Surrogate-model predictions

ML-estimated HSE06 run on HfZrO4 (space group Pc), nearest-neighbour pair of interstitial F and the V_O defect, an ordered alloy (remark: shallow levels aren't counted) finished: ε(0/-1) measured down from the conduction band edge = 1.32 eV
ML-predicted DFT-r2SCAN run on diamond-cubic C, interstitial vanadium diffusion, q=-1 finished: migration barrier = 3.14 eV
estimated HSE06 run on monoclinic HfO2 (space group P21/c), Be_i-Cr_i pair (remark: shallow levels aren't counted) finished: transition level above valence band (+6/+5) = 0.83 eV
ML-HSE06 run on InGaZnO4 (space group P2/m), Lu at a site normally held by In directly beside substitutional Al on the Zn site, an ordered alloy finished: binding energy of the +1 complex = 0.04 eV
ML-predicted HSE06 run on zinc-blende ZnS, nearest-neighbour pair of Mo occupying one Zn site and Na substituting for Zn (remark: shallow levels aren't counted) finished: transition level below conduction band (+1/0) = 1.91 eV
ML-predicted HSE06 run on rutile GeO2, F_O substitution beside Cu on the Ge site (remark: shallow levels aren't counted) finished: transition level above valence band (0/-1) = 1.09 eV
estimated HSE06 run on wurtzite AlN (space group P63mc), substitutional sodium on the aluminum sublattice next to zinc in place of one aluminum atom (remark: shallow levels aren't counted) finished: transition level above valence band (0/-1) = 1.03 eV
ML-predicted HSE06 run on wurtzite GaN, O on N's site next to Re on Ga's site finished: binding energy when E_F lies at mid-gap = -0.56 eV
ML-r2SCAN run on Si3N4 (space group P63/m), 0 state of As_int, β-phase finished: kinetic barrier to long-range diffusion = 0.28 eV
ML-r2SCAN run on Y2O3 (space group Ia-3), vacancy-mediated P diffusion, bixbyite, on Y's site, paired with a vacancy of Y, charge -1 finished: migration barrier = 3.01 eV
ML-estimated HSE06 run on silicon, nearest-neighbour configuration of one Cl atom in an interstitial position and a single Li interstitial finished: binding energy (positive if they attract) (between neutral defects) = 0.68 eV
ML-estimated HSE06 run on cubic Sc2O3 (space group Ia-3), Be_Sc-Hf_Sc pair finished: complex binding energy for total charge 0 = 0.46 eV
surrogate HSE06 run on litharge-type SnO, B_Sn-Y_Sn pair (remark: shallow levels aren't counted) finished: E(+1/0) − E_VBM = 0.19 eV
ML-estimated r2SCAN run on GaAs (space group F-43m), Ta_Ga–V_Ga complex in charge state -1, zinc-blende finished: migration barrier = 2.01 eV
ML-predicted HSE06 run on cubic BAs (space group F-43m), Te-on-As substitution adjacent to Hf occupying one B site finished: fixed-charge binding energy (q = 0) = -0.16 eV
ML-r2SCAN run on ZnTe, +3 state of F substituting Te and migrating via a Te vacancy, zinc-blende finished: diffusion barrier = 1.34 eV
ML-estimated HSE06 run on 4H-SiC, 1NN complex of an extra Ni atom between lattice sites with K at an interstitial site finished: fixed-charge binding energy (q = +1) = 0.3 eV
ML-estimated HSE06 run on bixbyite In2O3 (space group Ia-3), first-neighbour pair formed by the Ge_In substitutional defect and the Ca_In substitutional defect finished: binding energy in the neutral charge state = 2.54 eV
ML-predicted HSE06 run on rhombohedral LaAlO3 (space group R-3c), substitutional Zr on the Al site in the first coordination shell of one Lu atom in place of a host La atom (remark: shallow levels aren't counted) finished: transition level above valence band (+2/+1) = 0.03 eV
ML-estimated HSE06 run on baddeleyite (ZrO2), Co interstitial beside a Sr_Zr substitution (remark: shallow levels aren't counted) finished: ε(0/-1) above the valence band maximum = 3.11 eV
ML-estimated HSE06 run on β-Ga2O3, substitutional F on the O site paired with interstitial Cu at nearest-neighbour distance finished: complex binding energy for total charge +2 = -0.29 eV
surrogate HSE06 run on bulk 2H-WS2, nearest-neighbour configuration of the Li interstitial and a single Na atom replacing W (remark: shallow levels aren't counted) finished: -1/-2 level, VBM-referenced = 0.48 eV
ML-HSE06 run on hexagonal La2O3, C_La substitution next to substitutional C on the O sublattice (remark: shallow levels aren't counted) finished: transition level above valence band (-3/-5) = 4.66 eV
ML-predicted HSE06 run on α-Al2O3, germanium replacing an aluminum atom next to a nickel atom at an interstitial site finished: energy gain upon Ge_Al(+1) + Ni_i(+1) → Ge_Al–Ni_i(+2) = -0.4 eV
estimated HSE06 run on α-quartz SiO2, single Be interstitial directly beside the Si monovacancy finished: binding energy in the neutral charge state = 7.1 eV
surrogate r2SCAN run on BN (space group F-43m), -4 state of Ca_B–V_B pair, zinc-blende finished: activation energy for migration = 3.53 eV
estimated HSE06 run on CaF2 (space group Fm-3m), Te on F's site next to interstitial vanadium (V, which isn't a vacancy) (remark: shallow levels aren't counted) finished: charge-state transition level (+7/+6) referenced to the VBM = 0.51 eV
ML-estimated HSE06 run on germanium, interstitial Li paired with a Na atom at an interstitial site (remark: shallow levels aren't counted) finished: +2/0 thermodynamic level below the CBM = 0.13 eV
estimated HSE06 run on alpha-BeO, F_O-Zr_Be complex (remark: shallow levels aren't counted) finished: energy of the +3/+1 transition above the valence band top = 4.87 eV
surrogate DFT-HSE06 run on antiferrodistortive strontium titanate, defect pair of vanadium at an interstitial site and a silicon substitutional on strontium (remark: shallow levels aren't counted) finished: ε(+4/+5) − E_v = 1.97 eV
ML-estimated HSE06 run on orthorhombic Si2N2O, Sc_Si-Zr_Si complex finished: pair binding energy for a Fermi level at mid-gap = 0.08 eV
surrogate r2SCAN run on AlAs, Sn atom at an interstitial site carrying total charge +2, zinc-blende finished: migration barrier = 1.43 eV